{"compound": "amorphous 65.8SiO2–29.5Al2O3–4.7B2O3 (mol%)", "method": "ML-r²SCAN+rVV10", "remark": "a learned potential made the glass", "modulus of elasticity [GPa]": 83}
{"compound": "Nb5B3", "space_group": "Amm2", "method": "ML-r²SCAN", "shear modulus G [GPa]": 157}
{"compound": "KGeF3", "space_group": "P21/m", "method": "ML-HSE06", "estimated electronic band gap [eV]": 5.28}
{"compound": "Mn3Ca3Bi4", "space_group": "I-4", "method": "ML-r²SCAN", "ΔE_f [eV atom⁻¹]": -0.55}
{"compound": "amorphous Mg72In20Zr8 oxide", "method": "ML-r²SCAN+rVV10", "remark": "a learned potential made the glass", "mass density (ρ) [g/cm³]": 4.23}
{"compound": "RuNb15N20", "space_group": "Cm", "method": "ML-r²SCAN", "ΔE_f [eV atom⁻¹]": -1.13}
{"compound": "zirconium digermanide", "space_group": "Cmcm", "system": "pair of Ge_Zr and Zr_Ge antisite defects, charge: 0", "method": "ML-r²SCAN", "E_f (close antisite pair) [eV]": 3.40}
{"compound": "amorphous As12Y4Se84", "method": "ML-r²SCAN+D3", "remark": "a learned potential made the glass", "formation energy [eV atom⁻¹]": -0.02}